Estimates, from a fitted model

compound | ML-estimated refractive index n
Na2PO3H is 1.51
rubidium lead fluoride is 1.58
ScPS3 is 2.50
Hf0.79O1.9Y0.21 is 2.08
CaGaInO4 is 1.89
ammonium copper trifluoride is 1.52
FeBa2F6 is 1.52
LiBrO3 is 1.71